Learned estimates of DFT results (not calculations)

We ran ML-r2SCAN+rVV10 on amorphous 29.9Ta2O5·54TiO2·16.1Nb2O5 (remark: a learned potential made the glass) and found that its energy of formation is -3.07 eV atom⁻¹.